Machine-learning estimates, not calculations

At the surrogate HSE06 level, a Ni–S defect pair (Ni_i–S_N) in wurtzite gallium nitride (space group P63mc, No. 186) (remark: shallow levels aren't counted) shows a triple donor level (+2/+3) above E_v of 0.23 eV.
According to surrogate HSE06, a Zr–Re defect pair (Zr_Hf–Re_Hf) in orthorhombic hafnia (HfO2) (space group Pca21, No. 29) (remark: shallow levels aren't counted) has a triple acceptor level (−3/−2) above E_v of 5.19 eV.
At the estimated HSE06 level, a Zn–Mn defect pair (Zn_Zr–Mn_Zr) in monoclinic ordered Hf0.5Zr0.5O2 (space group Pc, No. 7) (alloy with ordered site occupancy) (remark: shallow levels aren't counted) shows a double acceptor level (−2/−1) above E_v of 1.62 eV.
According to ML-predicted HSE06, a W–Cl defect pair (W_Al–Cl_N) in w-aluminum nitride (remark: shallow levels aren't counted) has an acceptor level (−1/0) above E_v of 5.08 eV.
At the ML-predicted HSE06 level, Ti on La's site next to Zr on La's site in hexagonal La2O3 (space group P-3m1) (remark: shallow levels aren't counted) shows a double donor level (+1/+2) above E_v of 3.89 eV.
According to ML-predicted HSE06, a Cu–Be defect pair (Cu_i–Be_Al) in corundum (aluminum oxide) (remark: shallow levels aren't counted) has a transition level (−2/0) above E_v of 7.64 eV.
According to ML-HSE06, C on O's site next to interstitial O in α-quartz SiO2 (space group P3221) (remark: shallow levels aren't counted) has an acceptor level (−1/0) above E_v of 5.16 eV.
According to estimated HSE06, a Cl–C defect pair (Cl_i–C_i) in 4H-silicon carbide (space group P63mc, No. 186) (remark: shallow levels aren't counted) has an acceptor level (−1/0) above E_v of 2.36 eV.